Machine-learning estimates for real and hypothetical materials (not calculations):

## Fe$_{6}$CrZnSr$_{2}$BaO$_{15}$ (space group I$\bar{4}$)
ML-DFT-HSE06 results
high-frequency dielectric constant: 4.36

## AlNOF$_{4}$ (space group P$\bar{3}$m1)
ML-r2SCAN+rVV10 and HSE06 results
high-frequency dielectric constant: 2.08

## KB$_{4}$O$_{6}$ (space group P$\bar{3}$)
ML-DFT-HSE06 results
high-frequency dielectric constant: 2.45

## PbP$_{2}$N$_{4}$ (space group Pna2$_{1}$)
ML-r2SCAN+rVV10 and HSE06 results
high-frequency dielectric constant: 5.24

## Pr$_{4}$Na$_{5}$Si$_{4}$O$_{16}$F (space group I$\bar{4}$)
ML-DFT-r2SCAN results
high-frequency dielectric constant: 3.00

## Ta$_{2}$Mg$_{4}$O$_{9}$ (space group P$\bar{3}$c1)
ML-r2SCAN+U and HSE06 results
high-frequency dielectric constant: 3.51

## CsI$_{3}$ (space group Pnma)
ML-r2SCAN and r2SCAN+rVV10 results
high-frequency dielectric constant: 4.29

## Hf3ZrTiPb5S15 (space group Pmmm)
ML-r2SCANh results
high-frequency dielectric constant: 9.3

## WNiDyNaO$_{6}$ (space group P2$_{1}$)
ML-DFT-HSE06 results
high-frequency dielectric constant: 4.25

## C4H2CuN2O2 (space group P1)
ML-DFT-HSE06 results
high-frequency dielectric constant: 3.31

## KSbS$_{2}$ (space group C2/c)
ML-DFT-r2SCAN results
r2SCAN electronic dielectric constant: 5.26

## RuMnF$_{6}$ (space group R$\bar{3}$)
ML-DFT-HSE06 results
high-frequency dielectric constant: 2.73

## Al$_{2}$InAs$_{3}$ (space group Cmc2$_{1}$)
ML-DFT-r2SCAN results
r2SCAN electronic dielectric constant: 9.2

## Cs2CuCl4 (space group Cmce)
ML-DFT-HSE06 results
high-frequency dielectric constant: 2.98

## GaGd$_{3}$La$_{4}$Po$_{3}$SO$_{8}$ (space group P6$_{3}$/m)
ML-DFT-HSE06 results
high-frequency dielectric constant: 6.59

## HfS$_{2}$O$_{8}$ (space group Pnma)
ML-DFT-r2SCAN results
high-frequency dielectric constant: 3.02

## GdB3O6 (space group P3m1)
ML-r2SCAN and r2SCAN+rVV10 results
high-frequency dielectric constant: 3.10

## ordered Li$_{5}$Ta$_{0.5}$Nb$_{0.5}$O$_{5}$ (space group P4mm)
ML-DFT-r2SCAN results
high-frequency dielectric constant: 3.26

## Mn$_{12}$Ba$_{7}$Ge$_{2}$O$_{23}$ (space group C2/c)
ML-DFT-r2SCAN results
high-frequency dielectric constant: 4.29

## Sr$_{6}$CdHfB$_{6}$O$_{18}$ (space group R$\bar{3}$)
ML-DFT-HSE06 results
high-frequency dielectric constant: 2.99

## Si3As2S3 (space group Cmc21)
ML-HSE06+D3 results
high-frequency dielectric constant: 6.35

## Ti$_{5}$CuPb$_{6}$O$_{17}$ (space group P4mm)
ML-DFT-r2SCAN results
high-frequency dielectric constant: 6.13

## Na$_{2}$Ba$_{3}$ZrP$_{4}$O$_{16}$ (space group P$\bar{3}$)
ML-DFT-HSE06 results
high-frequency dielectric constant: 2.70

## SiGe$_{2}$O$_{6}$ (space group P4$_{2}$/mnm)
ML-HSE06, on the structure from r2SCAN results
electronic contribution to the relative permittivity at the HSE06 level: 3.62